Neural-network predictions for possibly hypothetical materials.

Sr2BiGaSe5 (Cmc21, #36) was studied in ML-r2SCAN + spin-orbit coupling, where its conduction-band spin splitting equals 12 meV.
Sr3Ga2As4 (C2/c, #15) was studied in ML-r2SCAN + spin-orbit coupling, where its conduction-band spin splitting equals 0 meV.
Within ML-r2SCAN + spin-orbit coupling, Rb3KAs2O5 (Cm) is found to have a conduction-band spin splitting of 0 meV.
Within ML-r2SCAN + spin-orbit coupling, K2TlScCl6 (Fm-3m, #225) is found to have a conduction-band spin splitting of 0 meV.
Within ML-r2SCAN + spin-orbit coupling, BeAl2SiP4 (I-42m, #121) is found to have a conduction-band spin splitting of 0 meV.
C8H7ISe2Ru (P-1, #2) was studied in ML-r2SCAN + spin-orbit coupling, where its conduction-band spin splitting equals 0 meV.
Cs3RbPtTe (Pmn21, #31) was studied in ML-r2SCAN + spin-orbit coupling, where its conduction-band spin splitting equals 0 meV.
CsTi2SbO6 (P-1) was studied in ML-r2SCAN + spin-orbit coupling, where its conduction-band spin splitting equals 0 meV.
Pd2B24C (P-4n2) was studied in ML-r2SCAN + spin-orbit coupling, where its conduction-band spin splitting equals 0 meV.
Within ML-r2SCAN + spin-orbit coupling, Rb2HgFe9Se9 (P-3m1, #164) is found to have a conduction-band spin splitting of 0 meV.
CoRhSb6 (C2/m) was studied in ML-r2SCAN + spin-orbit coupling, where its conduction-band spin splitting equals 0 meV.
CeP2S7 (Fddd, #70) was studied in ML-r2SCAN + spin-orbit coupling, where its conduction-band spin splitting equals 0 meV.
Within ML-r2SCAN + spin-orbit coupling, Sn7H11LaN10O6 (I212121, #24) is found to have a conduction-band spin splitting of 0 meV.
Ba8MgBe3H24 (P1, #1) was studied in ML-r2SCAN + spin-orbit coupling, where its conduction-band spin splitting equals 0 meV.
Within ML-r2SCAN + spin-orbit coupling, PSe3Cl (P21) is found to have a conduction-band spin splitting of 12 meV.
CsGeAsCl6 (P312, #149) was studied in ML-r2SCAN + spin-orbit coupling, where its conduction-band spin splitting equals 27 meV.
Within ML-r2SCAN + spin-orbit coupling, Ba3Sr2Sn5O15 (P-4, #81) is found to have a conduction-band spin splitting of 0 meV.
In4Br7 (R-3m, #166) was studied in ML-r2SCAN + spin-orbit coupling, where its conduction-band spin splitting equals 0 meV.
Within ML-r2SCAN + spin-orbit coupling, Nb2Pt2AlSb (I-42d, #122) is found to have a conduction-band spin splitting of 0 meV.
Within ML-r2SCAN + spin-orbit coupling, RaAcAlS4 (P21/m, #11) is found to have a conduction-band spin splitting of 0 meV.
Sr6TeC6Se (Cmmm, #65) was studied in ML-r2SCAN + spin-orbit coupling, where its conduction-band spin splitting equals 0 meV.
Within ML-r2SCAN + spin-orbit coupling, Zn2PtP2O7 (Imma, #74) is found to have a conduction-band spin splitting of 0 meV.
Within ML-r2SCAN + spin-orbit coupling, Ge15H20BrNO3 (P21, #4) is found to have a conduction-band spin splitting of 2 meV.
C12H26As2N6O12In (P-1, #2) was studied in ML-r2SCAN + spin-orbit coupling, where its conduction-band spin splitting equals 0 meV.